# Surrogate-model predictions for real and hypothetical materials

[ML-HSE06] ordered CdSe₀.₃₇₅S₀.₆₂₅ in P1, no. 1: predicted band gap = 1.85 eV
[ML-HSE06] Ba₃Zn₉WO₁₅ in P3̄1m, no. 162: predicted band gap = 3.58 eV
[ML-GW (G₀W₀@r2SCAN)] ZnMgSi2N4 in Pc: predicted band gap = 5.74 eV
[ML-HSE06] SbN2 in Pnna: predicted band gap = 1.56 eV
[ML-HSE06] Rb₃Pa₃Sn₂Te₂S₈ in R3̄m, no. 166: predicted band gap = 0.62 eV
[ML-HSE06] Be3InGaO6 in Cm: predicted band gap = 4.65 eV
[ML-HSE06] BaTa3FeBO10F3 in P-1: predicted band gap = 4.10 eV
[ML-HSE06] ZnF₂ in Fm3̄m, no. 225: predicted band gap = 6.28 eV
[ML-HSE06] MgGeF₆ in P3̄1c, no. 163: predicted band gap = 8.69 eV
[ML-HSE06] Ga₂RuO₇ in P1̄, no. 2: predicted band gap = 1.35 eV
[ML-HSE06] KRbSi4Se11S in Pmm2: predicted band gap = 2.77 eV
[ML-HSE06] Ag₂SbYSe₄ in Imma, no. 74: predicted band gap = 0.67 eV
[ML-HSE06] Y₆Hf₄Si₈C₃N₁₈ in Pnma, no. 62: predicted band gap = 2.03 eV
[ML-HSE06] Li₂Zn₃O₄ in Immm, no. 71: predicted band gap = 3.09 eV
[ML-GW (G₀W₀@r2SCAN)] MgAlSbSe in R3m, no. 160: predicted band gap = 2.20 eV
[ML-HSE06] Li₃AuS₂ in Ibam, no. 72: predicted band gap = 2.90 eV